Estimates for ideal, clean interfaces

With ML-r2SCAN+rVV10, we obtain for orthorhombic CoGe2(110)/orthorhombic Nb3B4(001) a work of separation of 4.3 J/m².
Calculations on monoclinic TaS3(10-2)/rock-salt LuN(100) with ML-r2SCAN+rVV10 (remark: this method failed a lab check: work of separation) yield a work of separation of 0.6 J/m².
Calculations on orthorhombic Ni2Ge(001)/tetragonal SnO(001) with ML-r2SCAN+rVV10 (remark: this method failed a lab check: work of separation) yield a work of separation of 1.7 J/m².
With ML-r2SCAN+rVV10, we obtain for orthorhombic BaH2(001)/tetragonal AgGaSe2(101) a work of separation of 0.7 J/m².
Calculations on cubic Rb2S(110)/tetragonal CuBSe2(101) with ML-r2SCAN+rVV10 yield a work of separation of 0.8 J/m².
Calculations on bcc K(100)/monoclinic NbTe2(20-1) with ML-r2SCAN+rVV10 yield a work of separation of 0.9 J/m².
Calculations on β-W(110)/monoclinic Ta6S(10-1) with ML-r2SCAN+rVV10 yield a work of separation of 5.8 J/m².
With ML-r2SCAN+rVV10, we obtain for tetragonal HfO2(001)/tetragonal Pb2ZrTiO6(110) [perovskite (100)] a work of separation of 1.7 J/m².
Calculations on P-43m Cu3TaS4(100) on I-42m Ag2ZnSnS4(001) with ML-r2SCAN+rVV10 yield a work of separation of 0.9 J/m².
Calculations on 1T-PdTe2(0001)/cubic NiAl(110) with ML-r2SCAN+rVV10 yield a work of separation of 1.4 J/m².
Calculations on hexagonal YB2(10-11)/pyrite-type PdSb2(100) with ML-r2SCAN+rVV10 yield a work of separation of 1.8 J/m².
Calculations on P63/mmc Be(0001) on Fd-3m Ge(110) with ML-r2SCAN+rVV10 (remark: this method failed a lab check: work of separation) yield a work of separation of 2 J/m².